At the ML-r²SCAN level, tantalum aluminum oxide glass (Ta0.69Al0.31O2.19) (remark: a learned potential made the glass) shows a DC dielectric constant of 14.0.